| crystal | symmetry | case | theory | remark | result |
|---|---|---|---|---|---|
| BaGe(CN)4·4H2O | C2/c | - | ML-r²SCAN+rVV10 | - | hole effective mass 4.8 m₀ |
| Zn3MgSe4 | I-42m | Vac_Se center, growth conditions most conducive to defect formation | ML-r²SCAN with HSE06 band edges | further charges may be stable | defect formation enthalpy with the Fermi energy at midgap 2.07 eV |
| NaCu(SeO4)F | C2/c | - | ML-r²SCAN | - | εs 8.1 |
| SRu3O12 | R3c | - | ML-HSE06 | - | predicted energy band gap 1.02 eV |
| orthorhombic CsO(010)/rhombohedral ZnGeO3(0001) stack | - | - | ML-r²SCAN+rVV10 | this method failed a lab check | work per unit area to separate the interface into two free surfaces 0.92 J m⁻² |
| cubic BaSnO3(110)/hexagonal Ho(10-11) stack, coincidence cell 2 | - | - | ML-r²SCAN+rVV10 | this method failed a lab check | work per unit area to separate the interface into two free surfaces 4.48 J m⁻² |
| amorphous Ti53Zr47 oxide | - | - | ML-r²SCAN+rVV10 | a learned potential made the glass | per-atom formation energy -3.48 eV/atom |
| GaAs1−xSbx (x = 0.6875)/GaAs1−xSbx (x = 0.5625) heterostructure grown on InAs(001) | - | - | ML-HSE06 + spin-orbit coupling | this method failed a lab check | ΔEc (second layer relative to the first layer) -0.06 eV |
| Na on AlN(000-1) | - | - | ML-r²SCAN | - | interfacial energy 1.86 J m⁻² |
| 1L HfSe2/Ti(0001) | - | - | ML-r²SCAN+rVV10 | - | unrelaxed work of adhesion 2.32 J m⁻² |
| GaAuTi2(021) surface | Cmmm | - | ML-r²SCAN | - | electron work function 4.12 eV |
| KAlSe2 | I4/mcm | Se on Al's site | ML-r²SCAN+rVV10 with HSE06 band edges | further charges may be stable | trap level Et − Ev (0/−) 1.66 eV |
| Sc3Si5 contact to Ga2AsP(001) | - | - | ML-r²SCAN | - | interfacial energy 0.15 J m⁻² |
| silicon arsenide (SiAs) | Cmc2_1 | - | ML-r²SCAN+rVV10 | - | hole effective mass 0.56 m₀ |
| PtZrCa | P4/nmm | - | ML-r²SCAN | - | B0 75 GPa |
| Fe7NbSi4 | P-3m1 | - | ML-r²SCAN | - | heat of formation -0.24 eV/atom |